Estimates only: a machine-learned model predicted what each named method would give, and no value below is a calculation or measurement. Some random noise has been added.

Going by ML-r2SCAN, the relaxed separation work (lower of the values for leaving the impurity on the film or on the substrate) for Pb(001) on NiSi(111) (MnP structure) with a sheet density of 4.4e14 H atoms per cm² where the two meet (remark: not checked against measurements) should be 0.8 J/m2.
For a cluster of four As substituted next to a vacancy in germanium after capturing the Zn_i defect, the incremental binding energy (separate cluster and interstitial minus the combined complex, all neutral) expected from ML-HSE06 is about 3.5 eV.
If ML-HSE06 is used for a vacancy with three N on neighbouring lattice sites in silicon with one Cu atom in an interstitial position attached, the resulting attachment energy (one extra neutral interstitial joining a neutral cluster, positive if bound) is 2.3 eV.
For the Au_Be substitutional defect in the first coordination shell of the Ti interstitial in wurtzite BeO, we find the ML-HSE06 neutral-state binding energy to be about 7.2 eV.
For the Pb(111)/CrB-type NbB(010) junction incorporating O at 3.2 atoms per nm² (remark: not checked against measurements), the relaxed work of separation (cost per unit area of detaching the film, with the impurity on the more favourable face) expected from ML-r2SCAN is 1.4 J/m2.
Going by ML-r2SCAN+rVV10, the relaxed work of separation for an overlayer of Pb(001) on anti-rutile-type Ti2N(111) with H impurities at 9.3e14 cm⁻² at the buried interface (remark: this method has passed no lab check, and failed one on pairs that react) should be 0.6 J/m2.
With exchange and correlation described by ML-r2SCAN, the work of separation (relaxed, with the impurity staying on whichever surface gives the lower energy) for NiAl(110) on B-ended aluminium diboride-type YB2(0001) with O at an areal density of 3.2 nm^-2 where the two meet (remark: not checked against measurements) is about 2.9 J/m².
The ML-HSE06 data give the binding energy (neutral pair relative to its separate neutral parts, positive if bound) for the nearest-neighbour configuration of the Te_O substitutional defect and the Ag interstitial in fluorite CeO2 as 0.08 eV.
